Within ML-r2SCAN+rVV10, Ba$_{2}$CaGeTe$_{4}$ (space group P2/m) is found to have a bulk over shear modulus of 1.74.